Estimates from a network trained on simulations (not simulated directly):

* SrAu2Se3 (P-3m1): ML-r2SCAN Debye velocity 1.4 km s⁻¹
* AgIn3As2Te2 (P-4m2): ML-r²SCAN+rVV10 Debye velocity 2.0 km s⁻¹
* Au4SnGa (F-43m): ML-r2SCAN Debye velocity 1.20 km s⁻¹
* Mn2Ga4Bi5O14 (P-6m2): ML-r2SCAN Debye velocity 2.4 km s⁻¹